Surrogate-model predictions

According to estimated r²SCAN+rVV10, tetragonal MnGa(001) on tetragonal YB4(001) has a work of separation of 4.08 J/m². According to estimated r²SCAN+rVV10, Pnma SnSe(100) on I4/mmm La2O2Te(101) has a work of separation of 0.61 J/m². According to estimated r²SCAN+rVV10, Im-3m Fe(100) on Fm-3m Co2MnSi(211) has a work of separation of 4.26 J/m². According to estimated r²SCAN+rVV10, orthorhombic Ca2Sn(001) on rhombohedral Ga2O3(01-12) has a work of separation of 1.6 J/m².